Estimates, from a fitted model

The ML-estimated static dielectric constant of cesium strontium bismuth chloride (Cs₃Sr₃Bi₂Cl₁₅) has a value of 8.3.